Machine-learning estimates, not calculations

Calculations on an Y$_2$BiO$_2$ (103)/YGe$_3$ (010) junction with ML-predicted r2SCAN+rVV10 yield a work of separation of 1.55 J/m^2.